Estimated by a model fitted to DFT

ML-estimated HSE06 gives a complex of boron substituting for zirconium and nitrogen on the oxygen site in baddeleyite (ZrO2) a fixed-charge binding energy (q = +3) of 3.6 eV. ML-HSE06 predicts that the 1NN complex of one Fe atom in place of a host Zn atom with a single N atom replacing O in wurtzite ZnO has a binding energy (positive if they attract) (Fe_Zn(+1) + N_O(-1) → Fe_Zn–N_O(0)) of 1.13 eV. ML-predicted HSE06 predicts that B on Ga's site next to Li on Ga's site in β-Ga2O3 has a pair binding energy (B_Ga(0) + Li_Ga(-1) → B_Ga–Li_Ga(-1)) of 0.51 eV. ML-HSE06 predicts that the 1NN complex of Nb occupying one Al site with Zr substituting for Al in alpha-Al2O3 in R-3c (remark: shallow levels aren't counted) has a +3/+2 ionization level above the VBM of 3.24 eV. ML-predicted HSE06 predicts that a nearest-neighbor pair of a Cr interstitial and a missing B atom in zinc-blende BAs has a binding energy (positive if they attract) (v_B(-2) + Cr_i(+1) → v_B–Cr_i(-1)) of 2.88 eV. surrogate HSE06 predicts that migration of interstitial chromium in CdTe in F-43m (zinc-blende, charge +3) has a hopping barrier for long-range diffusion of 1 eV. ML-HSE06 predicts that the 1NN complex of the Sn_Ti substitutional defect with W on the Sr sublattice in tetragonal SrTiO3 has a complex binding energy for total charge +2 of 0.03 eV. ML-estimated HSE06 predicts that a complex of the As-on-C substitution and Mn on the C sublattice at nearest-neighbour separation in diamond has a pair binding energy (As_C(+1) + Mn_C(-1) → As_C–Mn_C(0)) of 2.06 eV. ML-HSE06 gives one Nb atom in place of a host Si atom paired with Sc on the Si sublattice at nearest-neighbour distance in hafnon, HfSiO4 a binding energy of the complex formed via Nb_Si(-1) + Sc_Si(-1) → Nb_Si–Sc_Si(-2) of -0.12 eV. ML-HSE06 predicts that carbon in place of one oxygen atom paired with a potassium atom at an interstitial site in polar orthorhombic HfO2 has an energy lowering upon pairing, C_O(+4) + K_i(+1) → C_O–K_i(+5) of -0.26 eV. ML-predicted HSE06 predicts that Ta on the Ga sublattice and substitutional La on the Ga site on neighbouring sites in wurtzite GaN (remark: shallow levels aren't counted) has a charge transition level (+2/+1) below the conduction band minimum of 0.67 eV. ML-HSE06 gives Mo at a Ti site beside C replacing a Ti atom in rutile TiO2 in P42/mnm (remark: shallow levels aren't counted) a transition level above valence band (+1/0) of 2.86 eV. surrogate HSE06 gives scandium incorporated on the zinc sublattice paired with an interstitial vanadium atom in InGaZnO4 in P2/m, monoclinic (alloy in an ordered configuration) a binding energy of the complex (Sc_Zn^• + vanadium_i^••• ⇌ (Sc_Zn-vanadium_i)^••••, energy released on pairing) of -1.01 eV. estimated HSE06 gives the Cr interstitial directly beside a single Re atom replacing Mo in bulk 2H-MoS2 a reaction energy gain for Re_Mo(+1) + Cr_i(+1) → Re_Mo–Cr_i(+2) of -0.11 eV. surrogate r2SCAN predicts that vacancy-mediated Mo diffusion in SiC in F-43m (3C, on C's site, paired with a vacancy of C, charge +2) has a diffusion barrier of 6.11 eV. estimated hybrid DFT (HSE06) gives a defect pair of a substitutional Ga dopant and interstitial vanadium in elemental silicon (Si) a binding energy of the complex (Ga$_{Si}$′ + vanadium$_{i}^{•}$ -> (Ga$_{Si}$–vanadium$_{i}$)$^{×}$, energy released on pairing) of 0.66 eV. ML-predicted HSE06 gives Li on the Zn site next to Zr on the Zn site in zinc-blende ZnSe in F-43m (remark: shallow levels aren't counted) a ε(+1/0) above the valence band maximum of 2.19 eV. estimated r2SCAN predicts that the -2 state of Sn_Zn bound to a nearest-neighbour Zn vacancy in ZnS in F-43m (zinc-blende) has a migration energy of 1.55 eV. surrogate r2SCAN predicts that Ge on interstitial sites with charge +2 in Y3Al5O12 (garnet) has a diffusion barrier of 0.96 eV. ML-HSE06 gives a single Li atom replacing W and the F interstitial on neighbouring sites in bulk 2H-WS2 a fixed-charge binding energy (q = -1) of 0.9 eV. ML-predicted HSE06 predicts that substitutional Be on the Ge sublattice paired with Zn at a Ge site in diamond-cubic Ge in Fd-3m has a binding energy evaluated at the conduction band's bottom of -1.45 eV. ML-HSE06 predicts that a single Y atom replacing Ga next to the H interstitial in GaSb-I has a binding energy of the pair in charge state -1 of 0.29 eV. ML-predicted HSE06 predicts that Ta substituting for Ca paired with Y replacing a Ca atom in alpha-CaF2 has a neutral-state association energy of 1.32 eV. surrogate HSE06 gives the Na_Al-Na_i pair in wurtzite AlN in P63mc a binding energy for E_F pinned at the conduction band's bottom of 1.51 eV. ML-HSE06 gives the nearest-neighbour pair of an extra F atom between lattice sites and substitutional Sc on the In site in bixbyite In2O3 a binding energy for E_F pinned at mid-gap of 0.29 eV. estimated HSE06 gives the Re_Sn-Cr_i complex in rutile SnO2 in P42/mnm a binding energy (attraction positive) for Re_Sn(+1) + Cr_i(0) + e⁻ → Re_Sn–Cr_i(0) of 0.91 eV. estimated r2SCAN predicts that migration of interstitial Ta in Si3N4 in P63/m (β-phase, charge 0) has a migration enthalpy of 1.06 eV. ML-predicted HSE06 predicts that S on O's site next to interstitial Co in alpha-quartz GeO2 has a binding energy for E_F pinned at mid-gap of 0.2 eV. estimated HSE06 predicts that C at a site normally held by P as a nearest neighbour of one B atom in place of a host In atom in zinc-blende InP has an energy gain upon B_In(0) + C_P(-1) → B_In–C_P(-1) of -0.23 eV. ML-HSE06 predicts that the As_Sn-Mg_Sn pair in litharge-type SnO has an energy lowering upon pairing, As_Sn(+1) + Mg_Sn(-2) → As_Sn–Mg_Sn(-1) of 0.61 eV. ML-predicted HSE06 predicts that the first-neighbour pair formed by Li at a site normally held by Hf and one Cd atom in place of a host Zr atom in Hf0.5Zr0.5O2 in hafnia's polar orthorhombic form, with Hf and Zr in alternate (001) planes has a binding energy (positive if they attract) (between neutral defects) of 1.15 eV. ML-estimated HSE06 gives the first-neighbour pair formed by Ca on the Si sublattice and Y on the Zr sublattice in zircon, ZrSiO4 a binding energy (attraction positive) for Ca_Si(-2) + Y_Zr(-1) → Ca_Si–Y_Zr(-3) of -0.67 eV.